Crystal	Symmetry	Theory	Product of bulk resistivity and mean free path (ρ_0λ) along the optimal axis [×10⁻¹⁶ Ω m²]
RhFeMn₂Si	P2₁	ML-r²SCAN	21.1
La2Bi4Ge3Mn	P-4m2	ML-r²SCAN	20.1
PtCoZr₆	P3̄1m	ML-r²SCAN	13.7
Cu₂RuY₃	P4/mmm	ML-r²SCAN	11.8
Zr18Os2RuCl8F4	Cmmm	ML-r²SCAN	19.5
Pd₆RuW	P4/mmm	ML-r²SCAN	12.4
MoAg₂La₃	P4/mmm	ML-r²SCAN	14.1
Ga₂Ir₂Y	P4/nmm	ML-r²SCAN	13.6
La₆Si₅	Ibam	ML-r²SCAN	64.6
Pt₄Cr₆Th	P6̄m2	ML-r²SCAN	17.8
Zr3Cu4Mg4	Immm	ML-r²SCAN	10.2
Pd₅Ni₇	C2/m	ML-r²SCAN	8.0
V6Fe5Ir	C2/m	ML-r²SCAN	10.9
MgTi3Al10Zn7	Cmcm	ML-r²SCAN	17.7
RuCo₃Al₈Mn₈	C2/m	ML-r²SCAN	19.3
Ir₂NiW	I4/mmm	ML-r²SCAN	6.9